Calculated results with some random noise added

With approximate HSE06, we obtain for C on O's site next to F on O's site in m-HfO2 a binding energy evaluated at mid-gap of 0.02 eV.

Calculations on the F_i defect in the first coordination shell of the H_i defect in fluorite CaF2 with approximate HSE06 yield a binding energy (positive if they attract) (between neutral defects) of 5.8 eV.

With approximate HSE06, we obtain for a single Sr atom replacing Hf directly beside the Y_Hf substitutional defect in HfZrO4 [Pc] (an ordered alloy) (remark: the host may rearrange around Sr_Hf–Y_Hf(+2); the host may rearrange around Sr_Hf–Y_Hf(+1)) a position of the +2/+1 level above the VBM of 0.43 eV.

With approximate HSE06, we obtain for the N_O-P_Si complex in hafnon, HfSiO4 (remark: N_O–P_Si(+6) may not be converged; the host may rearrange around N_O–P_Si(+6); N_O(+5) may not be converged; the host may rearrange around N_O(+5)) a binding energy (positive if they attract) (N_O(+5) + P_Si(+1) → N_O–P_Si(+6)) of -1.22 eV.

Calculations on Cl_i carrying total charge +1 in GaN (wurtzite) with approximate r2SCAN yield an activation energy for migration (in all three dimensions) of 1.2 eV.

Calculations on Ag migration by the vacancy mechanism in Ir [Fm-3m] (fcc, on Ir's site, paired with a vacancy of Ir) with approximate r2SCAN yield a long-range migration barrier (in all three dimensions) of 1.92 eV.

Calculations on a complex of C substituting for Al and an O_i interstitial in sapphire (Al2O3) with approximate HSE06 yield an energy released by the reaction C_Al(+1) + O_i(-2) → C_Al–O_i(-1) of 3.48 eV.

Calculations on N on P's site next to Sn on In's site in zinc-blende InP with approximate HSE06 yield a pair binding energy (N_P(0) + Sn_In(+1) → N_P–Sn_In(+1)) of -0.16 eV.

With approximate r2SCAN, we obtain for the Si interstitial in the +4 charge state in YOF [R-3m] (rhombohedral) (remark: In r2SCAN a form with the displaced host atom further from the guest, or the host further rearranged, lies up to 0.3 eV below the lowest compact form; In r2SCAN the search met a form with two or more host atoms on other elements' sites, 2.6 eV under the path's top; The r2SCAN search in 96 sites also met a path whose top is at only about 1.6 eV; The lowest form's or the saddle's largest moves, in the smaller cell and then in HSE06, add up to over 0.8 Å, so HSE06's value is less sure) a migration enthalpy (within the (0 0 1) plane) of 2.45 eV.

Calculations on a complex of a single Ca atom replacing Zr and the Sc-on-Zr substitution at nearest-neighbour separation in m-ZrO2 with approximate HSE06 (remark: the host may rearrange around Ca_Zr–Sc_Zr(0); the host may rearrange around Ca_Zr(0)) yield a binding energy of the pair in charge state 0 of 1.16 eV.

Calculations on a Be_B substitution next to silicon replacing a boron atom in zinc-blende BAs with approximate HSE06 yield a neutral binding energy of 2.2 eV.

With approximate HSE06, we obtain for a vacancy of Al next to interstitial H in wurtzite AlN [P63mc] (remark: v_Al can rearrange into a lower defect) a binding energy (positive if they attract) (v_Al(-3) + H_i(+1) → v_Al–H_i(-2)) of 4.62 eV.

With approximate r2SCAN, we obtain for Ru on interstitial sites in the +2 charge state in 4H-SiC a migration barrier (within the (0 0 1) plane) of 3.4 eV.

Calculations on Na on the Sn sublattice as a nearest neighbour of a single H interstitial in α-SnO with approximate HSE06 yield a binding energy (positive if they attract) (Fermi level at mid-gap) of 0.58 eV.

With approximate HSE06, we obtain for Mg on In's site next to Sn on In's site in bixbyite In2O3 [Ia-3] a E_B (neutral) of 2.19 eV.

With approximate HSE06, we obtain for a nearest-neighbor pair of P substituting for Si and Al replacing a Si atom in diamond cubic Si [Fd-3m] a binding energy (positive if they attract) (between neutral defects) of 1.91 eV.

Calculations on a vacant O site in cubic Sc2O3 [Ia-3] with approximate HSE06 yield a transition level above valence band (0/-1) of 5.44 eV.

Calculations on the nearest-neighbour pair of a single Zn atom replacing Cu and substitutional Zn on the Cu site in Cu2O [Pn-3m] with approximate HSE06 yield an energy of the +1/0 transition above the valence band top of 0.29 eV.

With approximate HSE06, we obtain for the C_N-H_i complex in Si2N2O [Cmc21] (remark: C_N–H_i(-2) is lower with its parts further apart) a complex binding energy for total charge -2 of -0.71 eV.

With approximate HSE06, we obtain for O on P's site next to a vacancy of Ga in zinc-blende GaP (remark: v_Ga can rearrange into a lower defect) a neutral-state association energy of 2.64 eV.

Calculations on O on N's site next to a vacancy of B in c-BN with approximate HSE06 yield a binding energy of the +1 complex of 1.54 eV.

With approximate HSE06, we obtain for interstitially diffusing C, q = 0 in GaAs [F-43m] (zinc-blende, unpaired electrons: 2) (remark: The search reached its limit of time before it had tried every likely hop, so a lower path is likelier than usual; If the spin changes on the way, to 0 unpaired electrons, the barrier in r2SCAN could be as low as 0.86 eV; If the spin changes on the way, to 0 unpaired electrons, the barrier in HSE06 could be as low as 0.87 eV) an energy barrier for diffusion (excluding formation) (in all three dimensions) of 0.92 eV.

Calculations on B on Si's site next to Mg on Si's site in β-Si3N4 with approximate HSE06 yield a transition level above valence band (0/-2) of 0.69 eV.

Calculations on Al on Si's site next to Hf on Si's site in α-quartz SiO2 with approximate HSE06 yield a binding energy for E_F pinned at mid-gap of -0.09 eV.

With approximate HSE06, we obtain for the Mg_Al-V_Al complex in rhombohedral LaAlO3 a binding energy (positive if they attract) (Fermi level at mid-gap) of -0.47 eV.

Calculations on H_int carrying total charge +1 in TiO2 (anatase) with approximate HSE06 yield a migration enthalpy (within the (0 0 1) plane) of 0.18 eV.

With approximate r2SCAN, we obtain for Cl on S moving with a neighbouring V_S with charge +1 in bulk 2H-MoS2 (remark: In r2SCAN, at the highest saddle, a mostly empty level lies below the host's valence edge, so the defect may not quite hold this charge there) a long-range migration barrier (within the (0 0 1) plane) of 2.79 eV.

With approximate HSE06, we obtain for O at an interstitial site paired with one Si atom in place of a host Ga atom at nearest-neighbour distance in β-Ga2O3 an equilibrium binding energy at the host's own trapped hole's level of -0.94 eV.

With approximate HSE06, we obtain for Al on Zn's site next to Cu on Zn's site in B4 ZnO a binding energy for E_F pinned at the valence band's top of 0.12 eV.

Calculations on the Ga_Zn-Hf_In pair in crystalline InGaZnO4, with Ga and Zn ordered in rows with approximate HSE06 yield a binding energy, neutral complex from neutral partners of 0.22 eV.

Calculations on substitutional Mo on the W sublattice beside substitutional C on the S sublattice in bulk 2H-WS2 with approximate HSE06 yield a binding energy associated with C_S(-1) + Mo_W(0) → C_S–Mo_W(-1) of 0.02 eV.

Calculations on the Si_Ge-F_i pair in germanium with approximate HSE06 yield an energy gain upon Si_Ge(0) + F_i(+1) → Si_Ge–F_i(+1) of 0.48 eV.